Surrogate-model predictions for materials that may not exist (not simulated directly).

We ran ML-r²SCAN+U on Ir15NbO32 (P-4m2) and found that its transverse contraction ratio is 0.337.
We ran ML-r²SCAN+rVV10 with HSE06 band edges on P4/nmm ZrS(001) on Fm-3m K2Te(110) (remark: this method failed a lab check) and found that its Schottky barrier to the valence band is 1.89 eV.